Calculated results with some random noise added

[approximate r2SCAN] hexagonal La2O3, B in interstitial configuration in charge state +3 (remark: The lowest form's or the saddle's largest moves, in the smaller cell and then in HSE06, add up to over 0.8 Å, so HSE06's value is less sure): energy barrier for diffusion (excluding formation) (within the (0 0 1) plane) = 1.77 eV
[approximate r2SCAN] Hf0.5Zr0.5O2 in hafnia's polar orthorhombic form, with Hf and Zr in alternate (001) planes, interstitial Cr with charge 0, unpaired electrons: 2 (remark: If the spin changes on the way, to 4 unpaired electrons, the barrier in r2SCAN could be as low as 1.94 eV; If the spin changes on the way, to 4 unpaired electrons, the barrier in HSE06 could be as low as 1.79 eV): hopping barrier for long-range diffusion (along [1 0 0]) = 2.19 eV
[approximate HSE06] bixbyite Y2O3, Cl_O-V_O pair in charge state +1 (remark: At the highest saddle the closed shell isn't the lowest electronic state; If the spin changes on the way, to 2 unpaired electrons, the barrier in r2SCAN could be as low as 2.29 eV): migration energy (in all three dimensions) = 2.53 eV
[approximate r2SCAN] tetragonal ZrO2, +3 state of B in interstitial configuration (remark: With this defect the whole of the smaller supercell can distort from the tetragonal structure, and fall in r2SCAN by 0.2 eV): migration barrier (within the (0 0 1) plane) = 1.15 eV